Estimates, from a fitted model

For each compound: ML-estimated bulk modulus B [gigapascals]; ML-estimated Debye temperature [kelvins]
Gd3.7Zr1.3Sn3, 66 234
MoO1.97S0.03, 230 581
K0.92Li0.08F, 33 333
Ge1.7LaRh2.3, 130 319
LaP2H2C0.9Na0.1O6, 53 371
In4S3, 34 225
K9Ni2Se7, 19 177
PdSc6Te2, 75 262
Ba2SrTl2(CuO4)2, 110 321
InFeS3, 49 254
SrCa2Bi2P2, 44 212
Ta2SiC, 260 406
Hg0.81Fe0.19Se, 49 148
Fe3As2O8, 80 405
SrNiGe3, 77 321
CeP12Rh4, 160 513